Estimates, from a fitted model

# ML-estimated band gap [eV]
KTe2Fe: 0.53
GeC6As2H18Cl4: 4.54
LaLiTeS: 2.29
CsPO3: 7.29
Co3Nd0.08Gd0.92Se6: 0.42
CaHg2Sb2: 0.17
Pnma ZrGeSe0.8S2.2: 1.42
SrYAgSe3: 2.23
La3Ni0.92Cu0.08AlS7: 1.89
SnZr0.38Ti0.62S3: 0.96
ScWN3: 1.74
In5.14Bi20.86S38: 1.07
Ba0.01Yb2Hg0.99S4: 2.14
SrTmAgS3: 2.69
Mg2Ge0.96Si0.04O4: 6.24
Sr(KS)2: 3.59
Pnma SrLaCuSe2.85S0.15: 2.02
Bi0.96Dy0.04VO4: 2.60
Lu0.99Nd0.01AlO3: 7.91
KYGeO0.7S3.3: 3.29
Tb2.8Eu1.2TiSe4O4: 0.48
NaYbSe1.8S0.2: 1.90
Cs2TaCuSe4: 2.35
ScNi2Te5Ga: 0.25
Cs4HfAs2PdS10: 1.86
Ta2V2NiO11: 2.20
P-3m1 Sr0.2Eu0.8Mg2Bi2: 0.28
Eu2S3: 1.69
N66Ti: 5.85
Ge0.9Si0.1Te: 0.69
NaLa2NbO6: 3.98
Pnma Ge0.85P0.15Br2: 3.09